Compound & Functional & Remark & Result \\
\hline
Na (110) coating on W$_{2}$C (111) & ML-r2SCAN+rVV10 & this method failed a lab check & work of separation 1.5 J/m^2 \\
amorphous Ga32Ge17Se35S16 & ML-DFT-r2SCAN & a learned potential made the glass & low-frequency dielectric constant 14 \\